Surrogate-model predictions

HfB12(100)/CdP2(100) stack | ML-predicted r2SCAN+rVV10 (remark: this method failed a lab check: work of separation) | work of separation per unit area: 1.78 J/m²